Rough figures, taken from calculations and perturbed at random.

What does approximate r²SCAN give for the migration barrier (in all three dimensions) of Cd migration by the vacancy mechanism in ZnO (P63mc, wurtzite, on Zn's site, paired with a vacancy of Zn, charge -2)? about 1.19 eV.
In this work, the transition level above valence band (+3/+2) for Si on Hf's site next to Si on Hf's site in HfSiO4 (I41/amd) at the approximate HSE level is about 0.16 eV.
When diffusion of interstitial F in α-quartz GeO2 (1- charge state) is treated with approximate r²SCAN, the upper bound on the migration barrier (in all three dimensions) is 0.5 eV.
In the approximate r²SCAN description of Be in place of Ge or Si at the interface of Ge on Si(110) (1.59×10¹⁴ per cm²), the partition energy (inside Ge less inside Si) is about -1.38 eV.
For Be substituting for Ge at the interface between GaAs and the Ge(110) substrate (1.46×10¹⁴ atoms/cm²), approximate HSE gives the segregation energy (from the interior of Ge) as about -0.12 eV.
In the approximate HSE description of a nearest-neighbor Al_Si–Ti_Hf pair in HfSiO4 (I41/amd, tetragonal), the binding energy (positive if they attract) (Al_Si(-1) + Ti_Hf(-1) → Al_Si–Ti_Hf(-2)) is -0.6 eV.
The short answer is that the approximate r²SCAN lowest energy found relative to the nearest pair (charge 0, 4.5 Å apart) for a nearest-neighbor N_O–Ti_Ga pair in monoclinic Ga2O3 is about 0.63 eV.
Here the electron barrier from the first layer into the second for the SrZrO3/SrxPb1−xHfO3 (x = 0.5) interface grown on Sr0.5Pb0.5HfO3(001) (remark: this method failed a lab check: barrier for electrons) is given by approximate dielectric-dependent hybrid with spin–orbit coupling as about -0.68 eV.
Checked the approximate HSE binding energy (positive if they attract) (between neutral defects) for Be on B's site next to O on N's site in h-BN (P63/mmc) and got 6.3 eV.
Entry for a nearest-neighbor F_O–F_O pair in alpha-quartz GeO2: approximate HSE transition level above valence band (0/-2) = 5.03 eV.
